Surrogate-model predictions

1. P-62m Yb3Si5(10-11) on Cmc21 K2S3(100): estimated r2SCAN+rVV10 (remark: this method failed a lab check: work of separation) work of separation 1.46 J/m²
2. R$\bar{3}$c CaCO$_3$ (0001)/Fm$\bar{3}$m CdF$_2$ (111): estimated r2SCAN+rVV10 work of separation 1.03 J/m²
3. Fd$\bar{3}$m LaMg$_2$ (111)/P6/mmm YGa$_2$ (10$\bar{1}$1): estimated r2SCAN+rVV10 work of separation 1.96 J/m²
4. I4$_1$/amd Mo$_2$N (001)/P6$_3$/mmc Ru (0001): estimated r2SCAN+rVV10 work of separation 4.2 J/m²
5. interface between Ag (111) and MgGa$_2$O$_4$ (001): estimated r2SCAN+rVV10 (remark: this method failed a lab check: a work of adhesion's change between two substrates) work of separation 0.64 J/m²
6. P6$_3$/mmc Co (0001)/I$\bar{4}$2d AgAlTe$_2$ (110): estimated r2SCAN+rVV10 (remark: this method failed a lab check: work of separation) work of separation 1.46 J/m²
7. P6$_3$/mmc Mg (10$\bar{1}$0)/I4$_1$/amd Sn (110): estimated r2SCAN+rVV10 work of separation 1.3 J/m²
8. P6/mmm NbB$_2$ (10$\bar{1}$1)/Pm$\bar{3}$m ScPt (111): estimated r2SCAN+rVV10 work of separation 2.88 J/m²
9. Fm-3m Co2MnSi(110) on P63/mmc InGaO3(11-20): estimated r2SCAN+rVV10 (remark: this method failed a lab check: work of separation) work of separation 1.8 J/m²
10. Pnnm FeP2(010) on P2/c GdTaO4(001): estimated r2SCAN+rVV10 work of separation 1.27 J/m²
11. Fm$\bar{3}$m Pd (100)/Fm$\bar{3}$m TbTe (100): estimated r2SCAN+rVV10 work of separation 2.94 J/m²
12. I4/mmm HfH$_2$ (101)/P6$_3$/mmc VP (10$\bar{1}$0): estimated r2SCAN+rVV10 work of separation 2.28 J/m²
13. Pnma Ir$_3$Si$_4$ (100)/Pnma IrGe (011): estimated r2SCAN+rVV10 work of separation 3.76 J/m²
14. interface between Be (0001) and rutile-structured GeO$_2$ (101): estimated r2SCAN+rVV10 (remark: this method failed a lab check: a work of adhesion's change between two substrates) work of separation 2.33 J/m²
15. P63/mmc Ti2GaC(0001) on R-3 Ba2BiSbO6(10-11): estimated r2SCAN+rVV10 (remark: this method failed a lab check: work of separation) work of separation 4.24 J/m²
16. Fm$\bar{3}$m ThO$_2$ (110)/Pnma Sn$_2$S$_3$ (101): estimated r2SCAN+rVV10 work of separation 0.53 J/m²